ML estimates for known or invented materials (not calculations)

At the ML-DD-RSH-CAM level, the point defect v_O in GeO (Pca2_1) (remark: further charges may be stable) shows a transition level above valence band (+1/0) of 0.77 eV.
At the ML-r²SCAN level, the (011) surface of AlNi2Y6 (Immm) shows an adsorption energy of H2O by r2SCAN of -1.05 eV.
According to ML-r²SCAN, the (10-11) surface of B6C6Na5 (P-31m) has a work function of 3.09 eV.
At the ML-r²SCAN level, Fe2GaGe4Pt (Cmmm) shows a plasma frequency of 2.91 eV.
According to an ML model of the study of adsorption in HSE06+D4 (starting from r2SCAN+rVV10's structures), the (010) surface of Al2O5Sr2 (Ima2) has an adsorption energy of S by HSE06+D4 of -0.25 eV.
According to ML-r²SCAN, FeSb2Ti4 (I4/mcm) has a plasma frequency of 1.67 eV.
At the ML-r²SCAN level, Ge and Au on each other's sites in GeAu2 (Fm-3m) (charge: 0) shows an energy to exchange two nearby atoms of 0.63 eV.
At the ML-r²SCAN level, As4Fe2Hf2Pt2Ti (Pm) shows a shear modulus of 54 GPa.
At the ML-r2SCAN+rVV10 level, Ba3Sr6Cu3Te8Pd10 (Cmcm) shows a formation energy of -1.05 eV per atom.
At the ML-r2SCAN+rVV10 level, non-crystalline La0.48Hf0.29Zr0.23O0.826N0.623 (remark: a learned potential made the glass) shows a formation energy of -2.79 eV/atom.
At the ML-r2SCAN+rVV10 with HSE06 band edges level, the Al (100)/1L SnO junction (remark: this method failed a lab check) shows an electron barrier of 1.65 eV.
At the ML-HSE06+SOC level, In0.5Ga0.5As/In0.8125Al0.1875As0.875P0.125 on InP(001) (remark: this method failed a lab check) shows a hole barrier from the first layer into the second of 0.08 eV.
According to ML-r2SCAN+rVV10 with HSE06 band edges, the MoSi2 (001)/cubic CuI (110) contact (remark: this method failed a lab check) has an electron barrier of 1.72 eV.
At the ML-HSE06+SOC level, the Al0.75Ga0.25As0.875Sb0.125/In0.1875Al0.0625Ga0.75As0.625P0.375 heterojunction, coherently strained to (110)-oriented Ge (remark: this method failed a lab check) shows an electron barrier from the first layer into the second of -0.06 eV.
According to ML-r²SCAN, Ag5GaLa3Y3 (Immm) has an estimated band gap of 0.00 eV.
According to ML-HSE06+SOC, the In0.25Ga0.75As0.125P0.875/InP heterojunction, coherently strained to (001)-oriented AlAs (remark: this method failed a lab check) has an electron barrier from the first layer into the second of -0.37 eV.
At the ML-r2SCAN+rVV10 level, CdCl9Fr3Li2 (P-3m1) shows a formation energy of -1.79 eV per atom.
At the ML-r2SCAN+rVV10 level, BaFO3V (Pnma) shows a bulk modulus of 79 GPa.
According to ML-r2SCAN+rVV10 with HSE06 band edges, a K (110)/Ga2O3 (01−12) (corundum structure) stack has an electron barrier of 0.38 eV.
At the ML model of a dielectric-dependent hybrid+SOC level, Ba0.5Pb0.5Zr0.25Ti0.75O3/SrSnO3 on PbSnO3(001) (remark: this method failed a lab check) shows an electron barrier from the first layer into the second of 0.23 eV.
At the ML-r2SCAN+rVV10 level, non-crystalline (HfO2)0.58(ZrO2)0.383(Ta2O5)0.036 (remark: a learned potential made the glass) shows a Young's modulus of 143 GPa.
According to ML-r²SCAN, CsFeGeO4 (P6_3) has a hole mass of 10.5 m_e.
According to ML-r2SCAN with HSE06 band edges, the point defect N_O in O12W3Y2 (Pbcn) (remark: further charges may be stable) has a transition level above valence band (+1/0) of 1.39 eV.
According to ML-HSE, NbO4W (Cmmm) has an estimated band gap of 0.16 eV.
At the ML-r²SCAN level, F dissolved in Cu at 500 K shows a free energy of segregation to grain boundaries of -0.97 eV.
According to ML-r²SCAN, CrGa6Ni8Ti (Pbcm) has a formation energy of -0.36 eV per atom.
According to ML-r²SCAN, KSm(CO3)2 (Pmn21) has a mean electron effective mass of 1.49 electron masses.
At the ML-r2SCAN with HSE06 band edges level, the Sc5Si3/3C-SiC (100) interface (remark: this method failed a lab check) shows an electron barrier of 0.25 eV.
According to ML-r²SCAN, As3ScW (P1) (remark: without LO-TO splitting) has a highest zone-center phonon frequency of 303 cm⁻¹.
According to ML-r2SCAN+rVV10, an In (110)/Zn2SnO4 (001) [spinel (100)] junction (remark: this method failed a lab check) has a work of separation of 1.25 J/m².
According to ML-r2SCAN with HSE06 band edges, the point defect Ga_Li in Cd2GaLiS4 (Pmn2_1) (remark: further charges may be stable) has a transition level above valence band (0/-1) of 3.10 eV.
According to ML-r2SCAN+rVV10, a KF (100)/Ba2PdF6 (100) junction (remark: this method failed a lab check) has a work of separation of 0.54 J/m².